These calculated values have been blurred a little, so none is exact

beta-gallia, In–Hf defect pair (In_{Ga}–Hf_{Ga})
functional: approximate hybrid DFT (HSE06)
binding energy (positive if they attract) (between neutral defects): 0.25 eV

4H-carborundum, Mg–Be defect pair (Mg_{Si}–Be_{Si})
functional: approximate hybrid DFT (HSE06)
binding energy (positive if they attract) (Fermi level at the valence band's top): 0.41 eV

elemental silicon-I, F–vacancy defect pair (F_{i}–V_{Si})
functional: approximate hybrid DFT (HSE06)
binding energy (positive if they attract) (v_Si(0) + F_i(+1) → v_Si–F_i(+1)): 2.39 eV

monoclinic ordered Hf0.5Zr0.5O2 (Pc, monoclinic), H–Ga defect pair (H_{i}–Ga_{Hf}), ordered alloy
functional: approximate hybrid DFT (HSE06)
binding energy (positive if they attract) (Ga_Hf(-1) + H_i(+1) → Ga_Hf–H_i(0)): 0.75 eV

wurtzite gallium(III) nitride, N–In defect pair (N_{i}–In_{Ga})
functional: approximate hybrid DFT (HSE06)
binding energy (positive if they attract) (In_Ga(0) + N_i(0) → In_Ga–N_i(0)): 0.01 eV

monoclinic zirconium oxide, F–Ca defect pair (F_{i}–Ca_{Zr})
functional: approximate hybrid DFT (HSE06)
remark: Ca_Zr–F_i(-1) can rearrange into a lower defect; the host may rearrange around Ca_Zr–F_i(-1); Ca_Zr–F_i can rearrange into a lower defect; the host may rearrange around Ca_Zr(0); the host may rearrange around F_i(0); F_i can rearrange into a lower defect
binding energy (positive if they attract) (between neutral defects): 0.42 eV

monoclinic hafnium dioxide (P21/c, monoclinic), Sn–N defect pair (Sn_{Hf}–N_{O})
functional: approximate hybrid DFT (HSE06)
binding energy (positive if they attract) (N_O(+4) + Sn_Hf(0) → N_O–Sn_Hf(+4)): -0.07 eV

α-Al2O3 (R-3c), La on Al's site next to interstitial Cu
functional: approximate hybrid DFT (HSE06)
remark: La_Al–Cu_i(+2) is lower with its parts further apart
binding energy (positive if they attract) (La_Al(0) + Cu_i(+2) → La_Al–Cu_i(+2)): 0.32 eV

alpha-quartz silicon dioxide, P–C defect pair (P_{Si}–C_{O})
functional: approximate hybrid DFT (HSE06)
remark: the host may rearrange around C_O–P_Si(+3); C_O–P_Si(+3) may not be converged
binding energy (positive if they attract) (Fermi level at the valence band's top): -1.32 eV

wurtzite AlN (P63mc), Y on Al's site next to a vacancy of N
functional: approximate hybrid DFT (HSE06)
binding energy (positive if they attract) (Y_Al(0) + v_N(+1) → Y_Al–v_N(+1)): 1.01 eV

beta-trisilicon tetranitride, vacancy–P defect pair (V_{Si}–P_{Si})
functional: approximate hybrid DFT (HSE06)
remark: P_Si–v_Si(-5) may not be converged; P_Si–v_Si can rearrange into a lower defect; v_Si(-4) may not be converged; v_Si can rearrange into a lower defect
binding energy (positive if they attract) (P_Si(-1) + v_Si(-4) → P_Si–v_Si(-5)): -1.02 eV